Surrogate-model predictions

Fm-3m NbC(100) on R-3m LiPb(10-11) was studied in ML-estimated r2SCAN+rVV10, where its interface separation energy equals 1.3 J/m².
Within ML-estimated r2SCAN+rVV10, a TiSi2(010) (Cmcm)/orthorhombic Sr2Si(100) stack (remark: this method failed a lab check: work of separation) is found to have an interface separation energy of 1.5 J/m².